Estimates, from a fitted model

For each compound: ML-estimated melting point [K]; ML-estimated thermal conductivity [W m⁻¹ K⁻¹]; ML-estimated volume per atom V₀ [Å³]
WI₃ is 860, 1.6, 34.8
BaBe2 is 1138, 14, 22.9
Fm-3m SrCa3H8 is 1225, 4.3, 12.90
Bi₂P₃O₂ is 822, 4.6, 20.2
InRu is 1819, 46, 16.62
P63/mcm Hf5Si3 is 2777, 15, 18.28
Rb₃GdBr₆ is 977, 0.72, 39.2
ZrBr₃.₀₅Cl₀.₀₅ is 821, 1.4, 31.4
Cd₂P is 921, 2.4, 22.4
Co₃Al₂S₂ is 1435, 4.6, 13.60
K3LaBr6 is 895, 0.71, 36.8
CsCu is 566, 4.1, 41.7
Ce₂AlBr₉ is 814, 0.65, 32.4
CdSiSO6 is 1210, 3.7, 11.35
K₂PdBr₆ is 686, 0.78, 30.1
TlAuBr₄ is 516, 0.43, 32.3